1. Al₈₁N₁₉ glass (2.518 g/cc): ML-r2SCAN+rVV10 (remark: a learned potential made the glass) formation energy -0.28 eV/atom
2. Sb₄₂Se₄₀Te₁₈ glass: ML-DFT (r2SCAN) (remark: a learned potential made the glass) static dielectric constant 36.5
3. W₅Si₃/Si(001) Schottky contact, with C segregation: ML-r2SCAN with HSE06 band edges (remark: this method failed a lab check) electron barrier 0.62 eV
4. Mn5ZnGa2 in I4/mmm: ML-DFT (r2SCAN) shear modulus 60 GPa